Estimates from a network trained on simulations for real and hypothetical materials (not first-principles results):

We ran ML-hybrid DFT (HSE06) on cubic F$_{6}$ScTl$_{3}$ (Fm-3m) and found that its estimated SOC-corrected minimum direct gap is 4.21 eV.
When rhombohedral LaTe$_{2}$Tl (R-3m) is calculated with ML-r²SCAN shifted to the HSE06 gap, the 589 nm refractive index is 3.36.
When La3Au4In (P4/mmm) is calculated with ML-DFT (r2SCAN), the atomization energy per atom with SOC is 4.30 eV per atom.
We ran ML-r²SCAN+U on Fe2Co3CuP6H4O22 (P21/c) and found that its vibrational Helmholtz energy A$_{vib}$ at 200 K is 104.3 meV atom⁻¹.
When the (001) surface plane of monoclinic Br$_{7}$CsMo$_{2}$O$_{2}$ (C2/c) is calculated with ML-r²SCAN+U+rVV10, the direction-averaged surface stress (tensile positive) is 0.00 N/m.
When tetragonal terbium(IV) oxide (TbO$_{2}$) (I4/mmm) is calculated with ML-DFT (r2SCAN), the stabilisation energy of the electron polaron is 182 meV.
We ran ML-DFT (r2SCAN) on trigonal Cu$_{3}$HgO$_{24}$Rh$_{8}$Si$_{4}$ (P321) and found that its zero-point energy (ZPE) is 79 meV atom⁻¹.
When rhombohedral AsGaPtSSbTe (R3m) is calculated with ML-r²SCAN+rVV10, the atomization energy per atom with SOC is 3.61 eV per atom.